Estimates, from a fitted model

For each compound: ML-estimated formation enthalpy [eV atom⁻¹]; ML-estimated thermal conductivity [W/(m K)]; ML-estimated melting temperature [K]
Ag$_{3}$P: 0.03 26.3 953
AlBrO: -2.54 5.6 1148
Al$_{2}$CuRu: -0.52 36.0 1633
CdH2S2: -0.39 2.95 694
GaH$_{3}$: 0.17 6.0 233
Sm$_{2}$Co$_{7}$Ni$_{3}$: -0.18 17.3 1479
YNbS$_{4}$ (No. 225): -1.55 1.82 1573
Cd$_{2}$Sn (No. 225): -0.01 38.2 532
Nb$_{4}$Ni$_{4}$Ge$_{7}$: -0.46 8.6 1571
RbC: 0.00 2.14 869
PrRhO$_{4}$: -2.12 3.78 1639
Fe$_{1.0025}$Mn$_{0.0205}$Sb: -0.08 4.83 1252
Pr$_{3}$GeBi$_{3}$O$_{11}$: -2.43 1.04 1507
Y$_{4}$Cr$_{2}$S$_{9}$: -1.85 1.55 1721
NaAlGe$_{2}$O$_{6}$: -2.42 5.4 1577
Ge$_{4}$Te$_{7}$Sb$_{2}$: -0.19 0.83 799
Ag$_{0.98}$Na$_{0.02}$Cl$_{2}$: -0.48 0.62 538
PRu$_{3}$Br$_{14}$: -0.47 0.91 481
Hg$_{2}$Br$_{6}$ (No. 14): -0.50 0.446 414
PbSiF6: -3.03 1.41 801
Hf$_{4}$Ag$_{2}$O$_{9}$: -3.02 3.10 2036
BaFeNbO4F: -2.88 1.60 1611
Mo$_{6}$N: -0.07 19.3 2007
YGa$_{3}$: -0.59 41.8 1264
NaAuBr4: -0.74 0.54 474
Na$_{3}$InN$_{2}$: -0.15 4.61 1044
Sr$_{6}$Sn$_{4}$Bi$_{2}$O$_{17}$: -2.40 1.71 1844
Sr2TaRuO6: -2.77 3.08 2213
SbB$_{4}$F$_{9}$: -2.56 1.92 321
NaEuTiO$_{4}$ (No. 57): -3.18 3.49 1752
Si2Ru: -0.50 16.8 1839
BCl$_{4}$Na (No. 63): -1.50 1.27 408